Machine-learning estimates, not calculations

With estimated r²SCAN+rVV10, we obtain for lithium hexafluorozirconate (10-10) with a nickel(110) overlayer (remark: this method failed a lab check: work of separation) an interface separation energy of 0.52 J/m².
Calculations on P63/mmc Ti2InN(0001) on Pnma Ir2Si(001) with estimated r²SCAN+rVV10 yield an interface separation energy of 5.56 J/m².
Calculations on PdP2O6(010) with a tin(110) overlayer with estimated r²SCAN+rVV10 (remark: this method failed a lab check: work of separation) yield an interface separation energy of 0.68 J/m².
With estimated r²SCAN+rVV10, we obtain for CuPd(110) on rock salt-structured barium oxide (001) (remark: this method failed a lab check: a work of adhesion's change between two substrates) a work of interfacial separation per unit area of 1.02 J/m².
Calculations on MgMoN2(10-10) with an iron diarsenide (001) overlayer with estimated r²SCAN+rVV10 yield an interface separation energy of 2.07 J/m².
With estimated r²SCAN+rVV10, we obtain for tetrapalladium sulfide (100) with a Hf5Ge3(10-10) overlayer an interface separation energy of 4.74 J/m².
Calculations on KLaO2(10-14) with a molybdenum phosphide (10-11) overlayer with estimated r²SCAN+rVV10 (remark: this method failed a lab check: work of separation) yield an interface separation energy of 0.98 J/m².
Calculations on V2GaC(0001) with an AuSn(0001) overlayer with estimated r²SCAN+rVV10 yield an interface separation energy of 3.33 J/m².